Surrogate-model predictions for possibly hypothetical materials (not simulated directly)

ML-r2SCAN with HSE06's shift predicts that Ca₀.₄₅W₀.₃Si₀.₁₄Zr₀.₁₁O₁.₈₅ glass (remark: a learned potential made the glass; this method failed a lab check) has an estimated optical band gap (Tauc) of 4.64 eV. ML-DFT-HSE06 predicts that Fr₃NbO(HF₂)F₅ in C2/c has an optical dielectric constant of 2.27. ML-DFT-r2SCAN gives the (001) surface of ZrHfTa₂N₆ (zirconium hafnium tantalum nitride) in Pmc2₁ a surface energy of 1.63 J/m2. ML-DFT-r2SCAN gives La₂Y₃ScN₂O₁₄ in P1̄ an optical dielectric constant calculated with r2SCAN of 3.87. ML-r2SCAN with HSE06 band edges predicts that an interstitial H atom (Hᵢ) in RbLiMoO₄ (rubidium lithium molybdenum oxide) in Cc (remark: further charges may be stable) has a (0/-) charge transition level above the VBM of 5.10 eV. ML-DFT-r2SCAN predicts that a neutral O vacancy (VO) in SrMoO₄ (strontium molybdenum oxide) in I4₁/a (under oxygen-rich conditions) has a defect formation enthalpy ΔHf of 5.39 eV. ML-r2SCAN+rVV10 predicts that Ru(0001) deposited on Co-terminated CoSi(111) (remark: this method failed a lab check) has a reversible work per unit area to separate the interface into two free surfaces of 4.30 J/m2. ML-DFT-r2SCAN predicts that Sr₂₂Y₂W₇O₄₆ (strontium yttrium tungsten oxide) in I4̄2m has an estimated bandgap energy of 3.26 eV. ML-DFT-r2SCAN gives Au₂LaNi₂Pt₇ intermetallic in R3̄m a compression modulus of 191 GPa. ML-DFT-r2SCAN predicts that the (001) surface of ZrCo₂Cu intermetallic in P4/mmm has a work function Φ of 4.25 eV. ML-DFT-r2SCAN gives Hf₃Fe₃NiSn₂ intermetallic in Pnn2 a ΔHf of -0.25 eV/atom. ML-r2SCAN+rVV10 gives Hf₀.₉₂Zr₀.₀₅Si₀.₀₃O₂ glass (remark: a learned potential made the glass) a density (d) of 9.12 g/cm³. ML-r2SCAN with HSE06 band edges gives a Cu substitutional on Mg (CuMg) in MgGaF₅ (magnesium gallium fluoride) in C222₁ (remark: further charges may be stable) a (+/0) charge transition level above the VBM of 2.10 eV. ML-RPBE gives the (110) surface of PdTl₂ intermetallic in I4/mcm a *OH adsorption energy ΔE from RPBE of 0.53 eV. ML-DFT-r2SCAN predicts that colquiriite-type LiSrAlF₆ has an electron effective mass of 0.58 m₀. ML-DFT-r2SCAN predicts that a neutral Ca vacancy (VCa) in Ca₅Cu₃ intermetallic in I4/mcm (under calcium-rich conditions) has a defect formation enthalpy ΔHf of 1.08 eV. ML-r2SCAN+rVV10 gives SnO₂(100) [P4₂/mnm] on a KHoS₂(101̄1) [R3̄m] substrate (remark: this method failed a lab check) a work per unit area to separate the interface into two free surfaces of 0.81 J/m2. ML-DFT-HSE06 gives Al₇As₂₀Ge₁₄Te₅₉ glass (remark: a learned potential made the glass) an estimated energy gap excluding band tails of 1.39 eV. ML-r2SCAN+U+rVV10 gives NaSbF₆ (0001) in R3̄ an ionization energy of 10.27 eV. ML-DFT-r2SCAN gives Sr₂U₂CdAs₂N₃ in P4mm a ΔHf of -1.25 eV/atom. ML-r2SCAN+rVV10 gives CeSI in Pbca (T = 300 K) a kL (no isotope scattering) of 1.23 W m-1 K-1. ML-HSE06+SOC predicts that the GaAsP (31.25% P)/InGaP (81.25% In) interface grown on In₀.₈₁₂₅Ga₀.₁₈₇₅P(001) (remark: this method failed a lab check) has a VBO (GaAs₀.₆₈₇₅P₀.₃₁₂₅ relative to In₀.₈₁₂₅Ga₀.₁₈₇₅P) of 0.48 eV. ML-DFT-r2SCAN gives Ta₈Nb₂Au intermetallic in I4/mmm a ΔHf of -0.03 eV/atom. ML-DFT-r2SCAN predicts that TaNbFeOsSb₂ in Pmm2 has an effective mass of a hole (m*h) of 0.95 m₀. ML-DFT-r2SCAN predicts that KLiSeO₄ (320) in Pna2₁ has an ionization energy of 6.59 eV. ML-DFT-r2SCAN predicts that Ga₂Ni₂BS₆ in Cmcm has a low-frequency dielectric constant of 11.5. an ML model of the study of adsorption in HSE06+D4 (starting from r2SCAN+rVV10's structures) gives the (112̄0) surface of KSnBr₃ (potassium tin bromide) in R3c a H adsorption energy (HSE06+D4) of 1.42 eV. ML-DFT-r2SCAN predicts that I solute in Al at 650 K has a free energy of solute segregation to grain boundaries of -1.78 eV. ML-DFT-HSE06 gives monoclinic Li₃BN₂ (201̄) (from the bulk band edges) an ionization energy of 4.61 eV. ML-r2SCAN+D3 predicts that Ga₂₅Se₆₈Te₇ glass (remark: a learned potential made the glass) has an estimated energy gap excluding band tails of 1.31 eV. ML-DFT-r2SCAN gives Cd2WRe2O12 in C2/c (temperature: 300) an isotope-pure κph at room temperature, averaged over directions (BTE, r2SCAN) of 1.10 W m-1 K-1. ML-DFT-HSE06 gives a F substitutional on O (FO) in Sr(OH)Cl in Pnma (remark: further charges may be stable) a (+/0) charge transition level above the VBM of 4.52 eV.